Values estimated by a neural network for possibly hypothetical materials (not calculations):

Q: What does ML-HSE06 give for the (10-13) surface of K3LaAs2 in P-3m1 (from the bulk band edges)?
A: The electron affinity is 1.08 eV.

Task: estimate the ML-r2SCAN+rVV10 result for the (011) surface of SbS2 in P21 (from the bulk band edges).
Answer: electron affinity 4.33 eV

Q: What does ML-r2SCAN give for the Ca2MgO6S (001) surface in P2_1/c, monoclinic (from the bulk band edges)?
A: The electron affinity is -0.25 eV.

Task: estimate the ML-HSE06 result for the Ca2In2O5 (010) surface in Ima2, orthorhombic (from the bulk band edges).
Answer: electron affinity 3.94 eV

Task: estimate the ML-HSE06 result for the Cu2S2Sr (001) surface in Pnma, orthorhombic (from the bulk band edges).
Answer: electron affinity 2.50 eV

Q: What does ML-HSE06 give for the cadmium orthosilicate (111) surface in Fddd, orthorhombic (from the bulk band edges)?
A: The electron affinity is 2.92 eV.

Q: What does ML-r2SCAN give for the IrO6Sc2Zn (001) surface in P2_1/c, monoclinic (from the bulk band edges)?
A: The electron affinity is 4.54 eV.

Task: estimate the ML-HSE06 result for the MnO2SeSr (010) surface in Cmcm, orthorhombic (from the bulk band edges).
Answer: electron affinity 4.98 eV

Q: What does ML-HSE06 give for the As2BeSi (114) surface in P-4m2, tetragonal (from the bulk band edges)?
A: The electron affinity is 4.17 eV.

Task: estimate the ML-r2SCAN result for the grossular garnet Al2Ca3O12Si3 (110) surface (from the bulk band edges).
Answer: electron affinity 1.36 eV

Task: estimate the ML-r2SCAN result for the (001) surface of Fr2WO4 in Pnma (from the bulk band edges).
Answer: electron affinity 1.08 eV

Task: estimate the ML-r2SCAN result for the As2O7Sn2 (001) surface in P-1, triclinic (from the bulk band edges).
Answer: electron affinity 2.85 eV

Task: estimate the ML-r2SCAN result for the Ca4In6O13 (120) surface in Amm2, orthorhombic (from the bulk band edges).
Answer: electron affinity 3.86 eV

Task: estimate the ML-HSE06 result for the As15Zn (1-11) surface in P-1, triclinic (from the bulk band edges).
Answer: electron affinity 4.11 eV

Q: What does ML-r2SCAN+U give for the GeO15Ti4V2 (010) surface in C2/c, monoclinic (from the bulk band edges)?
A: The electron affinity is 5.95 eV.

Q: What does ML-r2SCAN give for the (2-10) surface of CaRhF6 in P-1 (from the bulk band edges)?
A: The electron affinity is 7.78 eV.

Task: estimate the ML-HSE06 result for the distorted antiperovskite AsCa3N (121) surface (from the bulk band edges).
Answer: electron affinity 0.63 eV

Q: What does ML-HSE06 give for the (110) surface of BaSrCa2S4 in Imma (from the bulk band edges)?
A: The electron affinity is 1.97 eV.

Task: estimate the ML-HSE06 result for the MgO9Sb3 (110) surface in Cc, monoclinic (from the bulk band edges).
Answer: electron affinity 6.86 eV

Task: estimate the ML-r2SCAN result for the Cu2La2O6Ra (101) surface in I4/mmm, tetragonal (from the bulk band edges).
Answer: electron affinity 3.16 eV

Q: What does ML-HSE06 give for the As2GeSi (10-10) surface in P6_3mc, hexagonal (from the bulk band edges)?
A: The electron affinity is 3.94 eV.

Q: What does ML-HSE06 give for the (11-1) surface of WSe4 in C2/c (from the bulk band edges)?
A: The electron affinity is 3.99 eV.

Task: estimate the ML-r2SCAN+rVV10 result for the HgMg2Se4Sr (001) surface in I-42m, tetragonal (from the bulk band edges).
Answer: electron affinity 4.47 eV

Task: estimate the ML-HSE06 result for the (10-11) surface of Cs3W2Cl9 in P63/mmc (from the bulk band edges).
Answer: electron affinity 2.00 eV

Q: What does ML-HSE06 give for the bismuth sulfochloride (001) surface in Pnma, orthorhombic (from the bulk band edges)?
A: The electron affinity is 4.46 eV.

Task: estimate the ML-r2SCAN+rVV10 result for the BiCs2LaS4 (001) surface in P2/m, monoclinic (from the bulk band edges).
Answer: electron affinity 0.46 eV

Q: What does ML-HSE06 give for the BaS4Sm2 (110) surface in Cmcm, orthorhombic (from the bulk band edges) (remark: 4f levels left out)?
A: The electron affinity is 3.61 eV.

Q: What does ML-HSE06 give for the (140) surface of GdLaO3 in Pnma (from the bulk band edges)?
A: The electron affinity is -0.05 eV.

Q: What does ML-r2SCAN give for the (110) surface of Zn2MnO4 in Imma (from the bulk band edges)?
A: The electron affinity is 4.79 eV.

Task: estimate the ML-HSE06 result for the MnNbO6Ta (10-2) surface in P2_1/c, monoclinic (from the bulk band edges).
Answer: electron affinity 3.66 eV

Q: What does ML-HSE06 give for the Bi3Cu3S8Si (100) surface in P-4, tetragonal (from the bulk band edges)?
A: The electron affinity is 3.91 eV.

Q: What does ML-r2SCAN give for the CsCuO8S2 (001) surface in P-1, triclinic (from the bulk band edges)?
A: The electron affinity is 6.21 eV.